Crystal; Symmetry; Theory; Effective mass of holes [m_e]
Cs3Rh2Br9 (cesium rhodium bromide); No. 164; ML-r²SCAN+rVV10; 4.3